a-Ta0.9Sc0.1O2.4/InAs heterojunction / ML-r2SCAN with hybrid band edges (remark: a learned potential made the glass; this method failed a lab check) / electron tunneling barrier: 2.67 eV
amorphous Zr0.9Al0.1O1.19N0.51 on Ga2AsP / ML-r2SCAN with hybrid band edges (remark: a learned potential made the glass; this method failed a lab check) / electron tunneling barrier: 0.58 eV
amorphous Ga0.6Si0.4O1.7 on monolayer WS2 / ML-r2SCAN with hybrid band edges (remark: a learned potential made the glass; this method failed a lab check) / electron tunneling barrier: 0.54 eV
a-Ta0.7La0.3O2.2/4H-SiC heterojunction / ML-r2SCAN with hybrid band edges (remark: a learned potential made the glass; this method failed a lab check) / electron tunneling barrier: 0.39 eV
a-Si0.7P0.3O2.15/1L-WS2 heterojunction / ML-r2SCAN with hybrid band edges (remark: a learned potential made the glass; this method failed a lab check) / electron tunneling barrier: 2.67 eV
amorphous Lu0.6Ge0.4O1.7 on InGaAs2 / ML-r2SCAN with hybrid band edges (remark: a learned potential made the glass; this method failed a lab check) / electron tunneling barrier: 2.26 eV
amorphous HfMgO3 on SiGe3 / ML-r2SCAN with hybrid band edges (remark: a learned potential made the glass; this method failed a lab check) / electron tunneling barrier: 2.52 eV
a-B0.7Tm0.3O1.5/1L-WSe2 heterojunction / ML-r2SCAN with hybrid band edges (remark: a learned potential made the glass; this method failed a lab check; 4f levels left out) / electron tunneling barrier: 2.35 eV